monoclinic Ba2CdSbP [P21/m], neutral Sb vacancy, Sb-rich by ML-r2SCAN meta-GGA -> E_f 2.81 eV